{"compound": "SrGaF5", "space_group": "P21", "method": "ML-r²SCAN", "v_l [km/s]": 4.59}
{"compound": "Pd3Te2", "space_group": "C2/c, No. 15", "method": "ML-r²SCAN", "v_l [km/s]": 3.81}
{"compound": "Be2Al12Si5Ni4", "space_group": "R3c, No. 161", "method": "ML-r²SCAN", "v_l [km/s]": 7.86}
{"compound": "Mg2IrAg", "space_group": "Pcca, No. 54", "method": "ML-r²SCAN", "v_l [km/s]": 4.21}